Surrogate-model predictions for possibly hypothetical materials (not calculations)

- TiSiGe6O16 in P-1: ML-HSE electronic permittivity 4.0